Surrogate-model predictions for possibly hypothetical materials:

compound & space group & system & method & remark & result \\
\hline
ClHO3 & No. 19 & - & ML-r2SCAN & - & estimated bandgap energy 6.22 eV \\
Zn2MgC6O6N6 & R-3 & (0001) surface, from the bulk band edges & ML-HSE06 & - & ionization potential (IP) 7.89 eV \\
Br2H4KP & No. 7 & - & ML-HSE06 & - & estimated bandgap energy 5.74 eV \\
AsCuO4Rb & No. 23 & - & ML-r2SCAN & without LO-TO splitting & maximum zone-center phonon frequency (no LO-TO splitting) 853 cm⁻¹ \\
AlHO10P3Rb & No. 5 & - & ML-HSE06 & - & high-frequency dielectric constant 2.35 \\
N3PTi & No. 15 & H at an interstitial site, in the growth that favours it most & ML-r²SCAN with HSE06 band edges & further charges may be stable & midgap formation energy 0.42 eV \\
CaCdO6PtZr & No. 4 & - & ML-r2SCAN & - & estimated bandgap energy 2.16 eV \\
amorphous Zn47Si35Sc18 oxynitride with 25% N & - & - & ML-HSE06 & a learned potential made the glass & estimated gap with tail states 3.78 eV \\
double perovskite strontium gallium tantalate & No. 225 & - & ML-r2SCAN & - & hole effective mass 1.73 mₑ \\
Cl2H4MnTl2 & No. 139 & - & ML-r²SCAN+U+rVV10 & - & conduction-band effective mass 0.60 mₑ \\
Au2Cd3Ir6Se15Si & No. 227 & at 300 K & ML-r2SCAN & - & lattice thermal conductivity κ_pure of isotopically pure material 1.73 W/mK \\
aragonite-type LaBO3 (101) on top of scheelite CaWO4 (001) & - & - & ML-r²SCAN+rVV10 with HSE06 band edges & - & valence band lineup (film measured from the substrate) 0.91 eV \\
Ca3Mn2MoO9 & No. 164 & - & ML-r²SCAN+U & - & free-carrier plasma frequency 1.21 eV \\
WNi3 & Pmmn & (021) surface & ML-r2SCAN & - & WF 4.99 eV \\
AlSb3Sr3 & No. 64 & Li dopant on a Sr site & ML-r²SCAN+rVV10 with HSE06 band edges & further charges may be stable & acceptor ionization energy (−/0) 0.06 eV \\
sodium orthogermanate & No. 2 & Ni dopant on a Ge site, in the growth that favours it most & ML-r²SCAN with HSE06 band edges & further charges may be stable & midgap formation energy 0.44 eV \\
solid solution of yttrium in nickel at a temperature of 650 K & - & - & ML-r2SCAN & - & Gibbs energy of GB segregation -1.69 eV \\
As3LiSi8 & No. 11 & at 300 K & ML-r2SCAN & - & lattice thermal conductivity κ_pure of isotopically pure material 5.0 W/mK \\
Be2GeHgNa2S6 & No. 82 & - & ML-r2SCAN & - & ε_elec from r2SCAN 5.01 \\
amorphous HfO1.71N0.19/ML WSe2 interface & - & - & ML-r²SCAN with hybrid band edges & a learned potential made the glass; this method failed a lab check & conduction band offset (CBO, the insulator relative to the semiconductor) 1.47 eV \\
monolayer MoSSe (Se side down) on Nb2CS2 & - & - & ML-r²SCAN+rVV10 & - & work of adhesion W_adh for rigid separation 0.36 J/m^2 \\
Gd2Se2Te & No. 71 & - & ML-r2SCAN & - & ε_elec from r2SCAN 6.88 \\
Ba3Sb2Sn2 & No. 12 & - & ML-r²SCAN+rVV10 & - & estimated bandgap energy 0.00 eV \\
MoW2Zr(221) surface & No. 12 & - & ML-r2SCAN & - & WF 4.37 eV \\